Properties predicted by machine learning (not simulated directly)

Within ML-r²SCAN, Sc3Rh [#71] is found to have a shear modulus G of 37.5 GPa.
Within ML-r²SCAN, a neutral vacant indium site in ScZn3In2Ag6F21 [#148] (under indium-rich conditions) is found to have an energy of formation of 8.21 eV.
Hydrogen at an interstitial site in ZrTiO4 [#13] was studied in ML-DD-RSH-CAM (remark: further charges may be stable), where its (0/−) thermodynamic transition level above the valence band edge equals 5.02 eV.
Within ML-r²SCAN, Ba20Ag5Mo6W4N35 [P2/c] is found to have an effective mass of holes of 4.5 m₀.